Approximate values from a learned model (not calculations).

Y3Mg3PtCuAu [P-6] by ML-r²SCAN → estimated E_gap 0.00 eV
BaMnCl5 [Immm] by ML-r2SCAN+U+rVV10 → effective mass of electrons 1.73 m_e
HfCdB [P-3m1], B migration by the interstitial mechanism, path: the easiest by ML-r2SCAN on a learned potential's paths → diffusion barrier 0.97 eV
a-SiO2-Al2O3-La2O3 (25.5 mol% Al2O3 and 16.3 mol% La2O3, balance SiO2) by ML-r²SCAN (remark: a learned potential made the glass) → estimated band gap E_g including band-tail states 4.35 eV
CaP2O5 [P4/nmm] by ML-r2SCAN+rVV10 → mean linear CTE at 300 K 12.4 10⁻⁶/K
Li8GdO6 [R-3], neutral oxygen vacancy defect, O-rich by ML-r²SCAN → energy of formation 1.25 eV
rhombohedral RbDyO2(10-14) with a cubic V3Sb(111) overlayer, lattice match 2 by ML-r2SCAN+rVV10 with HSE06 band edges (remark: this method failed a lab check; 4f levels left out) → electron barrier height 0.81 eV
Sr6MoO6F6 [Cm], (310) surface by ML-r2SCAN+rVV10 → valence band maximum below the vacuum level 5.10 eV
interface of BaxPb1−xTiO3 (x = 0.5) with KxAg1−xNbO3 (x = 0.5) (substrate: SrTiO3(001)) by an ML model of a dielectric-dependent hybrid + SOC (remark: this method failed a lab check) → ΔE_c (K0.5Ag0.5NbO3 relative to Ba0.5Pb0.5TiO3) -0.45 eV
a-SiO2/a-HfO2 (oxide layer: 50% B + 50% Th) by ML-r²SCAN (remark: a learned potential made the glass; this method failed a lab check; the HfO2 is largely crystalline) → gate threshold voltage shift -0.330 V
GeSbTe3 [R3m], pair of Te_Sb and Sb_Te antisite defects, charge: 0 by ML-r²SCAN → swap energy ΔE_swap for two nearby atoms 0.39 eV
P42/mnm TaO2(100) on Fd-3m Lu2Sn2O7(110) by ML-r2SCAN+rVV10 with HSE06 band edges (remark: this method failed a lab check) → electron barrier height 0.69 eV
Ti4Ge2N3 [P6_3/mmc], neutral germanium vacancy defect, Ge-rich by ML-r²SCAN → energy of formation 0.22 eV
K2SiF6 [Fmmm] by ML-r2SCAN+rVV10 → estimated E_gap 7.71 eV
LiBeGaAs2 [P-4m2] by ML-r2SCAN+rVV10 → E_f -0.47 eV per atom
Ba24HfMo7O48 [P1] by ML-r²SCAN → modulus of rigidity 35.9 GPa